Estimated by a model fitted to DFT

Compound & Symmetry & Case & Theory & Remark & Result \\
\hline
monoclinic HfO2 & P21/c & Y at a site normally held by Hf paired with Fe substituting for Hf at nearest-neighbour distance & ML-estimated HSE06 & shallow levels aren't counted & ε(-1/-2) measured down from the conduction band edge 4.21 eV \\
α-Al2O3 & - & P_Al-Sn_Al pair & surrogate HSE06 & - & reaction energy gain for P_Al(-2) + Sn_Al(-1) → P_Al–Sn_Al(-3) 0.94 eV \\
Ga2O3 & - & -5 state of vacancy-assisted Li on Ga sites (with V_Ga), β-phase & estimated r2SCAN & - & hopping barrier for long-range diffusion 1.63 eV \\
bulk 2H-WS2 & - & F on S's site next to interstitial Ni & ML-predicted HSE06 & - & binding energy (attraction positive) for F_S(0) + Ni_i(0) → F_S–Ni_i(0) 0.45 eV \\
germanium & - & nearest-neighbor pair of a manganese atom at an interstitial site and gallium replacing a germanium atom & ML-estimated HSE06 & - & binding energy at E_F = mid-gap 0.72 eV \\
cubic GaAs & - & Fe_Ga-Mo_Ga complex & estimated HSE06 & - & energy released by the reaction Fe_Ga(0) + Mo_Ga(+1) → Fe_Ga–Mo_Ga(+1) 0.32 eV \\
CuAu-I ordered InGaAs2 & P-4m2 & first-neighbour pair formed by Re at a site normally held by In and Te substituting for As, an ordered alloy & estimated HSE06 & shallow levels aren't counted & +2/+1 level, VBM-referenced 0.12 eV \\
anatase TiO2 & I41/amd & nearest-neighbour configuration of S at a site normally held by O and the Mg-on-Ti substitution & surrogate HSE06 & shallow levels aren't counted & +2/0 thermodynamic level below the CBM 1.3 eV \\